Machine-learning estimates for real and hypothetical materials (not simulated directly)

At the ML-r2SCAN with HSE06 band edges level, IrSn2 on an In2AsP(001) substrate (remark: this method failed a lab check) shows a Schottky barrier to the conduction band of 0.0 eV.